{"compound": "BaP10", "space_group": "Cmc21, orthorhombic", "system": "phosphorus-site silicon, in the growth environment that most promotes this defect", "method": "ML-r2SCAN with HSE06 band edges", "remark": "further charges may be stable", "defect formation enthalpy with the Fermi energy at midgap [eV]": 1.21}
{"compound": "YTaO4", "space_group": "P2/c, monoclinic", "system": "tantalum-site titanium", "method": "an ML model of the study of a defect (r2SCAN, against HSE06's band edges)", "remark": "further charges may be stable", "E_f(defect) at EF = (EV + EC)/2 for the most favorable chemical potentials [eV]": -0.18}
{"compound": "HfMo2O8", "space_group": "P-3m1", "system": "O vacancy, in the growth that favours it most", "method": "ML-r2SCAN with HSE06 band edges", "remark": "further charges may be stable", "defect formation enthalpy with the Fermi energy at midgap [eV]": 0.82}
{"compound": "PbSnGe2Se4", "space_group": "Pm, monoclinic", "system": "tellurium interstitial", "method": "an ML model of the study of a defect (r2SCAN+rVV10, against HSE06's band edges)", "remark": "further charges may be stable", "E_f(defect) at EF = (EV + EC)/2 for the most favorable chemical potentials [eV]": 2.02}
{"compound": "RbBeScTe3", "space_group": "Cmcm, orthorhombic", "system": "rubidium vacancy, in the growth environment that most promotes this defect", "method": "ML-r2SCAN+rVV10 with HSE06 band edges", "remark": "further charges may be stable", "defect formation enthalpy with the Fermi energy at midgap [eV]": -0.06}
{"compound": "Sr2Ti3O8", "space_group": "P21, monoclinic", "system": "oxygen-site fluorine, in the growth environment that most promotes this defect", "method": "ML-r2SCAN with HSE06 band edges", "remark": "further charges may be stable", "defect formation enthalpy with the Fermi energy at midgap [eV]": -1.56}
{"compound": "Li4ZnP2", "space_group": "P63mc, hexagonal", "system": "phosphorus vacancy, in the growth environment that most promotes this defect", "method": "ML-r2SCAN+rVV10 with HSE06 band edges", "remark": "further charges may be stable", "defect formation enthalpy with the Fermi energy at midgap [eV]": 1.53}
{"compound": "SrBe2O3", "space_group": "Immm, orthorhombic", "system": "beryllium-site lithium, in the growth environment that most promotes this defect", "method": "ML-r2SCAN with HSE06 band edges", "remark": "further charges may be stable", "defect formation enthalpy with the Fermi energy at midgap [eV]": -0.74}
{"compound": "Cs4NiPtAs4", "space_group": "Pnnm", "system": "Cs vacancy, in the growth that favours it most", "method": "ML-r2SCAN with HSE06 band edges", "remark": "further charges may be stable", "defect formation enthalpy with the Fermi energy at midgap [eV]": 0.54}
{"compound": "Ac2O3", "space_group": "Cmcm, orthorhombic", "system": "oxygen-site chlorine", "method": "an ML model of the study of a defect (r2SCAN, against HSE06's band edges)", "remark": "further charges may be stable", "E_f(defect) at EF = (EV + EC)/2 for the most favorable chemical potentials [eV]": 0.00}
{"compound": "monoclinic CaGa2O4", "system": "calcium-site promethium, in the growth environment that most promotes this defect", "method": "ML-r2SCAN with HSE06 band edges", "remark": "further charges may be stable", "defect formation enthalpy with the Fermi energy at midgap [eV]": -0.99}
{"compound": "LiHo3Ge2O8F2", "space_group": "C2/c, monoclinic", "system": "holmium-site erbium, in the growth environment that most promotes this defect", "method": "ML-r2SCAN with HSE06 band edges", "remark": "further charges may be stable", "defect formation enthalpy with the Fermi energy at midgap [eV]": -0.02}
{"compound": "high-temperature La2WO6", "system": "oxygen-site tellurium, in the growth environment that most promotes this defect", "method": "ML-r2SCAN with HSE06 band edges", "remark": "further charges may be stable", "defect formation enthalpy with the Fermi energy at midgap [eV]": 1.30}
{"compound": "YAP (YAlO3)", "system": "aluminum-site zinc, in the growth environment that most promotes this defect", "method": "ML-r2SCAN with HSE06 band edges", "remark": "further charges may be stable", "defect formation enthalpy with the Fermi energy at midgap [eV]": -0.37}
{"compound": "ordered CdSe0.5S0.5", "space_group": "P3m1, trigonal", "system": "selenium-site bromine, in the growth environment that most promotes this defect", "method": "ML-r2SCAN+rVV10 with HSE06 band edges", "remark": "further charges may be stable", "defect formation enthalpy with the Fermi energy at midgap [eV]": -0.28}
{"compound": "C7H7NO4", "space_group": "Pna21, orthorhombic", "system": "oxygen-site strontium, in the growth environment that most promotes this defect", "method": "ML-r2SCAN with HSE06 band edges", "remark": "further charges may be stable", "defect formation enthalpy with the Fermi energy at midgap [eV]": 3.76}